Machine-learning estimates, not calculations

ML-HSE06 gives V_Zn-mediated Fe_Zn diffusion in ZnTe (q = 0) a migration barrier of 1.4 eV.

ML-predicted HSE06 gives Cr interstitial migration in Si (q = +1) a migration barrier of 0.78 eV.

ML-r²SCAN predicts that vanadium interstitial migration in Al₅Y₃O₁₂ in Ia-3d (garnet, q = 0) has a migration barrier of 0.81 eV.

surrogate r²SCAN gives V_Se-mediated S_Se diffusion in ZnSe (q = +2) a migration barrier of 1.57 eV.

ML-estimated r²SCAN gives I interstitial migration in SiC in P6₃mc (4H, q = +1) a migration barrier of 1.84 eV.

surrogate r²SCAN gives Si migration by the vacancy mechanism in CdTe in F-43m (zinc-blende, on Cd's site, paired with a vacancy of Cd, charge 0) a migration barrier of 1.91 eV.

ML-predicted HSE06 gives Ta interstitial migration in CaF₂ in Fm-3m (fluorite-type, q = +1) a migration barrier of 1.87 eV.

surrogate r²SCAN gives Ta interstitial migration in SnO₂ in P4₂/mnm (rutile, q = +4) a migration barrier of 1.26 eV.